Output of a DFT surrogate for possibly hypothetical materials (not simulated directly)

Task: estimate the ML-HSE06 hybrid DFT result for amorphous Sr44Al34Si22 oxide (remark: a learned potential made the glass).
Answer: predicted gap with tail states 5.01 eV

Task: estimate the ML-HSE06 hybrid DFT result for Ge$_{35}$As$_{22}$Te$_{36}$Se$_7$ glass (remark: a learned potential made the glass).
Answer: predicted electronic band gap ignoring tail states 1.37 eV

Q: What does ML-r2SCAN meta-GGA give for amorphous Ge47Ta40La13 oxide (remark: a learned potential made the glass)?
A: The predicted gap with tail states is 3.85 eV.

Task: estimate the ML-r2SCAN meta-GGA result for 65.9SrO-11.7Y$_2$O$_3$-12.3SiO$_2$-10.1TiO$_2$ glass (mol%) (remark: a learned potential made the glass).
Answer: predicted gap with tail states 3.48 eV

Q: What does ML-HSE06 hybrid DFT give for amorphous Al48Hg40Sr12 oxide (remark: a learned potential made the glass)?
A: The predicted gap with tail states is 3.55 eV.

Q: What does ML-HSE06 hybrid DFT give for 67SiO$_2$-33MgO glass (mol%) (remark: a learned potential made the glass)?
A: The predicted gap with tail states is 5.51 eV.

Task: estimate the ML-r2SCAN meta-GGA result for 57Al$_2$O$_3$-29Ta$_2$O$_5$-14La$_2$O$_3$ glass (mol%) (remark: a learned potential made the glass).
Answer: predicted gap with tail states 3.99 eV

Task: estimate the ML-r2SCAN meta-GGA result for amorphous S74La26 oxynitride with 29% N (remark: a learned potential made the glass).
Answer: predicted gap with tail states 3.05 eV

Q: What does ML-HSE06 hybrid DFT give for a-Ga₀.₅₉Sr₀.₃₆Y₀.₀₅OxNy (N/(N+O) = 0.09) (remark: a learned potential made the glass)?
A: The predicted gap with tail states is 3.78 eV.

Q: What does ML-r2SCAN+D3 give for amorphous Al18Ge11S71 (remark: a learned potential made the glass)?
A: The predicted electronic band gap ignoring tail states is 2.27 eV.

Q: What does ML-r2SCAN meta-GGA give for amorphous Al70Si17Y13 oxide (remark: a learned potential made the glass)?
A: The predicted gap with tail states is 4.35 eV.

Task: estimate the ML-r2SCAN meta-GGA result for 31.7La$_2$O$_3$-59.2SiO$_2$-9.2Sc$_2$O$_3$ glass (mol%) (remark: a learned potential made the glass).
Answer: predicted gap with tail states 4.49 eV

Q: What does ML-HSE06 hybrid DFT give for 71.7SiO$_2$-21.4SrO-7Y$_2$O$_3$ glass (mol%) (remark: a learned potential made the glass)?
A: The predicted gap with tail states is 5.61 eV.

Task: estimate the ML-r2SCAN meta-GGA result for Si$_{0.79}$Mg$_{0.21}$O$_{1.608}$N$_{0.121}$ glass (remark: a learned potential made the glass).
Answer: predicted gap with tail states 3.99 eV

Task: estimate the ML-r2SCAN meta-GGA result for amorphous Si95Sc5 oxynitride with 30% N (remark: a learned potential made the glass).
Answer: predicted gap with tail states 3.33 eV

Task: estimate the ML-r2SCAN+D3 result for amorphous Ge22As13S65 (remark: a learned potential made the glass).
Answer: predicted electronic band gap ignoring tail states 2.37 eV